Estimated by a model fitted to DFT

Q: What does ML-estimated HSE06 hybrid DFT give for a substitutional Mg impurity at the Si site adjacent to a vanadium interstitial in 4H-SiC (remark: shallow levels aren't counted)?
A: The transition level above valence band (0/-1) is 2.42 eV.

Task: estimate the surrogate HSE06 result for O on Hf's site next to interstitial Li in polar orthorhombic HfO2 (remark: shallow levels aren't counted).
Answer: thermodynamic +3/+2 level above the valence band 0.97 eV

Task: estimate the estimated HSE06 result for a complex of a cadmium atom occupying an aluminum site and the nitrogen vacancy in wurtzite AlN (remark: shallow levels aren't counted).
Answer: thermodynamic charge transition level (0/-1) from the valence band 4.74 eV

Q: What does estimated HSE06 give for the Cd_Ga-Lu_Ga complex in wurtzite GaN (remark: shallow levels aren't counted)?
A: The ε(+1/0) − E_V is 0.01 eV.

Task: estimate the ML-predicted HSE06 result for the nearest-neighbour pair of a single Al atom replacing Si and the Ga_Si substitutional defect in c-Si (remark: shallow levels aren't counted).
Answer: E(0/-1) − E_VBM 0.41 eV

Q: What does ML-predicted HSE06 give for a complex of Te on the O site and an Y vacancy in bixbyite Y2O3 (remark: shallow levels aren't counted)?
A: The position of the +2/+1 level above the VBM is 1.56 eV.

Task: estimate the ML-predicted HSE06 result for interstitial Zn paired with an extra, interstitial Zn atom in wurtzite ZnO (remark: shallow levels aren't counted).
Answer: +4/+2 level, VBM-referenced 1.99 eV

Q: What does surrogate HSE06 give for a vacancy of Si next to interstitial Cu in quartz (SiO2) [P3221] (remark: shallow levels aren't counted)?
A: The transition level for -2/-3 relative to the VBM is 5.64 eV.

Q: What does ML-predicted HSE06 give for Nb at a Si site beside an As atom occupying an O site in orthorhombic Si2N2O (remark: shallow levels aren't counted)?
A: The thermodynamic charge transition level (0/-1) from the valence band is 4.39 eV.

Q: What does ML-predicted HSE06 give for one Sr atom in place of a host Ge atom as a nearest neighbour of C occupying one Ge site in rutile GeO2 (remark: shallow levels aren't counted)?
A: The transition level for +1/0 relative to the VBM is 0.56 eV.

Task: estimate the estimated HSE06 result for a nearest-neighbor pair of substitutional Ta on the Zn sublattice and a Ta atom occupying an In site in InGaZnO4 [P2/m] (an ordered alloy) (remark: shallow levels aren't counted).
Answer: +5/+4 level relative to the VBM 2.01 eV

Q: What does surrogate HSE06 give for a complex of phosphorus on the oxygen site and a Mn_i interstitial in B1 MgO (remark: shallow levels aren't counted)?
A: The (+6/+4) level measured from the valence band maximum is 0.13 eV.